Estimates from a network trained on simulations for possibly hypothetical materials (not calculations):

SrGe3Se4 (space group Pm) by ML-r2SCAN with spin–orbit coupling => r2SCAN+SOC band gap 0.71 eV